Estimated by a model fitted to DFT

According to estimated r2SCAN, the +2 state of interstitially diffusing Hf in SiC (3C) has a migration barrier of 1.84 eV.
At the surrogate r2SCAN level, B_i carrying total charge +3 in GeO2 (P42/mnm) (rutile) shows a migration barrier of 1.04 eV.
According to ML-predicted HSE06, the +1 state of vacancy-mediated P_O (V_O partner) in HfO2 (P21/c) (monoclinic) has a long-range migration barrier of 2.53 eV.